Estimated by a model fitted to DFT

P6/mmm ZrB2(0001) on R-3 NiTiO3(0001); ML-predicted r2SCAN+rVV10 (remark: this method failed a lab check: work of separation); work of separation W_sep 2.97 J m⁻²
K(111)/Fe₃Al₂Si₄(010) stack; ML-predicted r2SCAN+rVV10; work of separation W_sep 1.19 J m⁻²